Estimates for ideal, clean interfaces

Cmcm ZrTe5(010) on P-3m1 Pr2O3(0001); ML-estimated r2SCAN+rVV10 (remark: this method failed a lab check: work of separation); interfacial work of separation: 0.57 J/m²
I4/mmm Bi2O2Te(103) on Pm-3m KMgF3(110); ML-estimated r2SCAN+rVV10; interfacial work of separation: 0.52 J/m²
R32 Ni3Se2(01-12) on I-43d Y2C3(110); ML-estimated r2SCAN+rVV10; interfacial work of separation: 2.11 J/m²
K(110) on TiB(101); ML-estimated r2SCAN+rVV10 (remark: this method has passed no lab check, and failed one on pairs that react); interfacial work of separation: 1.15 J/m²
Cmcm BaPd(111) on I4_1/amd Sn(100); ML-estimated r2SCAN+rVV10; interfacial work of separation: 1.52 J/m²
Cu(001) on Mo-terminated Mo3Si(110); ML-estimated r2SCAN+rVV10 (remark: this method has passed no lab check, and failed one on pairs that react); interfacial work of separation: 3.93 J/m²
Im-3m Li(110) on P4/mbm Mo3B2(100); ML-estimated r2SCAN+rVV10; interfacial work of separation: 2.59 J/m²
Pm-3m TmAu(111) on R-3m Sb(0001); ML-estimated r2SCAN+rVV10; interfacial work of separation: 1.77 J/m²
Ta(110) on ZnAl2O4(001); ML-estimated r2SCAN+rVV10 (remark: this method failed a lab check: a work of adhesion's change between two substrates); interfacial work of separation: 1.74 J/m²
Zr(0001) on KCl(001) (rock salt structure); ML-estimated r2SCAN+rVV10 (remark: this method failed a lab check: a work of adhesion's change between two substrates); interfacial work of separation: 0.6 J/m²
Fm-3m LaBi(100) on Pm-3m PdCu3(100); ML-estimated r2SCAN+rVV10; interfacial work of separation: 1.96 J/m²
Fm-3m ThGe(100) on P63/mmc V2GaC(10-10); ML-estimated r2SCAN+rVV10; interfacial work of separation: 1.77 J/m²
Hf(0001) on CaCO3(10−14); ML-estimated r2SCAN+rVV10 (remark: this method failed a lab check: a work of adhesion's change between two substrates); interfacial work of separation: 1.03 J/m²
P6_3/mmc Tc(0001) on I4/mmm In(001); ML-estimated r2SCAN+rVV10; interfacial work of separation: 2.69 J/m²
I41/amd Mo2N(001) on P-3m1 CaO2H2(0001); ML-estimated r2SCAN+rVV10 (remark: this method failed a lab check: work of separation); interfacial work of separation: 0.74 J/m²
Fm-3m Fe3Si(110) on P-43m Cu3TaSe4(110); ML-estimated r2SCAN+rVV10 (remark: this method failed a lab check: work of separation); interfacial work of separation: 1.23 J/m²
Pm-3m BaNbO3(100) on I4/mcm Fe2B(101); ML-estimated r2SCAN+rVV10; interfacial work of separation: 2.64 J/m²
I4_1md NbP(001) on Pm-3m SrTl(100); ML-estimated r2SCAN+rVV10; interfacial work of separation: 2.59 J/m²
Fm-3m Th(100) on F-43m InP(110); ML-estimated r2SCAN+rVV10 (remark: this method failed a lab check: work of separation); interfacial work of separation: 2.34 J/m²
Pnnm Zr2Se(110) on P21/m TaSe3(10-2); ML-estimated r2SCAN+rVV10; interfacial work of separation: 2.74 J/m²
Imm2 SrSi6N8(100) on I41/amd ThSiO4(110); ML-estimated r2SCAN+rVV10; interfacial work of separation: 1.82 J/m²
P63/mmc K3As(0001) on P4/mbm KAlF4(102); ML-estimated r2SCAN+rVV10; interfacial work of separation: 0.43 J/m²
I4_1/amd Sn(110) on P4/nmm BiOI(001); ML-estimated r2SCAN+rVV10 (remark: this method failed a lab check: work of separation); interfacial work of separation: 0.33 J/m²
P6_3/mmc Pt2Si3(0001) on Im-3m Li(110); ML-estimated r2SCAN+rVV10; interfacial work of separation: 2.31 J/m²
Pnma SrRuO3(010) on I-42d ZnGeAs2(100); ML-estimated r2SCAN+rVV10 (remark: this method failed a lab check: work of separation); interfacial work of separation: 2.07 J/m²
P4/mmm TiAl(001) on Fd-3m Si(110); ML-estimated r2SCAN+rVV10 (remark: this method failed a lab check: work of separation); interfacial work of separation: 4.37 J/m²
Fd-3m LaRu2(110) on Pnma CaSnO3(100); ML-estimated r2SCAN+rVV10 (remark: this method failed a lab check: work of separation); interfacial work of separation: 2.88 J/m²
I4/mcm W2B(101) on F-43m InSb(110); ML-estimated r2SCAN+rVV10 (remark: this method failed a lab check: work of separation); interfacial work of separation: 2.42 J/m²
Fm-3m Ir(100) on I4/mcm Ta2B(001); ML-estimated r2SCAN+rVV10; interfacial work of separation: 6.57 J/m²
P-43m Cu3VS4(100) on Pa-3 FeS2(100); ML-estimated r2SCAN+rVV10; interfacial work of separation: 1.03 J/m²
Pnma SrRuO3(010) on P42/ncm AuI(001); ML-estimated r2SCAN+rVV10 (remark: this method failed a lab check: work of separation); interfacial work of separation: 0.62 J/m²
I4/mmm TiGa3(101) on I4/m Ti5Te4(110); ML-estimated r2SCAN+rVV10; interfacial work of separation: 1.32 J/m²